{"compound": "Ba2S6Tl3U", "space_group": "C2/m", "method": "ML-G0W0 with spin-orbit coupling", "estimated band-gap energy [eV]": 2.41}
{"compound": "Pd12ScY3(100) surface", "space_group": "P4/mmm", "method": "ML-DFT-r2SCAN", "workfunction [eV]": 4.24}
{"compound": "BeMnO2", "space_group": "P4_12_12", "method": "ML-r²SCAN+U", "effective mass of electrons [m_e]": 0.49}
{"compound": "orthorhombic barium hydride", "system": "H vacancy", "method": "ML-DD-RSH-CAM", "remark": "further charges may be stable", "(0/-1) acceptor level above the valence band [eV]": 4.41}
{"compound": "amorphous Hf59Si41 oxynitride with 50% N", "method": "ML-r²SCAN with HSE06's shift", "remark": "a learned potential made the glass; this method failed a lab check", "estimated optical gap E_opt from Tauc extrapolation [eV]": 3.72}
{"compound": "In0.5625Al0.4375As/In0.3125Al0.6875As interface, coherently strained to (001)-oriented In0.375Al0.625As", "method": "ML-HSE06 + spin-orbit coupling", "remark": "this method failed a lab check", "conduction band offset (In0.3125Al0.6875As relative to In0.5625Al0.4375As) [eV]": 0.37}
{"compound": "1L PtS2 on a NiSi2(111) electrode", "method": "ML-r²SCAN+rVV10 with HSE06 band edges", "remark": "this method failed a lab check", "n-SBH [eV]": 0.93}
{"compound": "amorphous titanium tantalum oxide (Ta/(Ti+Ta) = 0.37)", "method": "ML-r²SCAN+rVV10", "remark": "a learned potential made the glass", "ΔE_f [eV/atom]": -3.18}